Values estimated by a neural network for known or invented materials (not simulated directly)

With ML-DFT-r2SCAN, we obtain for YPd4Cu6 in I-42m a plasma energy of 4.13 eV.
Calculations on tetragonal Zr2SiO6 in #88 with ML-DFT-r2SCAN yield a me* of 3.0 m_0.
With ML-r2SCAN+rVV10 with HSE06 band edges, we obtain for ML lead iodide supported on gold(100) (remark: this method failed a lab check) a ΦBn of 0.24 eV.
Calculations on rhombohedral bismuth magnesium hafnium oxide (Bi2MgHfO6) in #146 (at T = 300 K) with ML-DFT-r2SCAN yield an isotope-pure lattice thermal conductivity (LTC) of 2.46 W/mK.
With an ML model of a dielectric-dependent hybrid + SOC, we obtain for the interface of potassium tantalate with sodium antimonate grown on BiScO3(001) (remark: this method failed a lab check) a valence-band edge of the first layer above that of the second layer of 0.40 eV.
Calculations on TiRu(110) (Pm-3m) deposited on cesium lead chloride (100) (Pm-3m) with ML-r2SCAN+rVV10 with HSE06 band edges (remark: this method failed a lab check) yield a ΦBn of 0.61 eV.
With ML-DFT-r2SCAN, we obtain for monoclinic Ca4MgCdIn6Pt4 in #7 a bulk modulus of 72 GPa.
Calculations on rhombohedral BAlO3 in #160 with ML-DFT-r2SCAN yield a bulk modulus of 213 GPa.
With ML-r2SCAN+rVV10, we obtain for Mn3Te4 (2L) (remark: this method failed a lab check) a work of adhesion (Wad) of 0.505 J m⁻².
With ML-r2SCAN with hybrid band edges, we obtain for the a-Y2O3/indium arsenide interface (remark: a learned potential made the glass; this method failed a lab check) an electron injection barrier of 3.05 eV.
With ML-DFT-r2SCAN, we obtain for the orthorhombic La3Mg2Cu3Ni4Se12 (311) surface in #63 an E_vac − E_VBM of 4.76 eV.
With ML-DFT-r2SCAN, we obtain for tetragonal Li4Cu2SbAsS8 in #81 an estimated bandgap of 1.22 eV.
Calculations on ML palladium diselenide supported on niobium carbide (100) with ML-r2SCAN+rVV10 with HSE06 band edges (remark: this method failed a lab check) yield a ΦBn of 0.72 eV.
With ML-DFT-r2SCAN, we obtain for the (201) surface plane of monoclinic calcium titanium nitride (Ca3Ti9N14) in #12 an E_vac − E_VBM of 4.44 eV.
With ML-DFT-r2SCAN, we obtain for amorphous As41S33Ba26 (remark: a learned potential made the glass) a low-frequency dielectric constant of 14.9.
With ML-DFT-r2SCAN, we obtain for the (10-1) surface plane of monoclinic rhodium zinc arsenide (RhZn3As3) in #4 a γ_surf of 0.58 J m⁻².
With ML-DFT-r2SCAN, we obtain for the cubic intermetallic TiCu5 (110) surface in #216 a WF of 4.55 eV.
Calculations on the monoclinic Ra6Zr3O10S2 (100) surface in #14 with ML-DFT-r2SCAN yield an E_vac − E_VBM of 4.55 eV.
With ML-r2SCAN+rVV10, we obtain for ML phosphorene supported on thallium(10-10) a work of adhesion W_adh for rigid separation of 0.48 J m⁻².
With ML-DFT-r2SCAN, we obtain for the (001) surface plane of monoclinic calcium hafnium tantalum nitride (Ca3Hf2Ta2N8) in #12 a γ_surf of 1.36 J m⁻².
With ML-DD-RSH-CAM, we obtain for Se-site Br in orthorhombic platinum tin selenide (PtSnSe) in #29 (remark: further charges may be stable) a charge-state transition level (1+/0) referenced to the VBM of 0.54 eV.
With an ML model of a learned potential, we obtain for amorphous Y0.7Ta0.3O0.9N0.6 a ρ_mass of 5.94 g/cc.
With an ML model of the study of a defect (r2SCAN, against HSE06's band edges, with one trapped carrier's self-interaction removed), we obtain for S-site N in cubic ordered ZnSe0.875S0.125 in #216 (remark: further charges may be stable) a ΔEf of the defect at midgap under optimal growth conditions for its formation of 1.59 eV.
Calculations on cubic beryllium germanide (Be2Ge) in #225 with ML-DFT-PBEsol yield an estimated bandgap of 0.00 eV.